formula, space group, method, remark, result
P6̄m2 MoP (0001)/Fd3̄m Si (100) interface, -, ML-r²SCAN+rVV10, this method failed a lab check, work of separation 4.1 J/m²
Ce2In, P63/mmc, ML-r²SCAN, -, shear modulus 24 GPa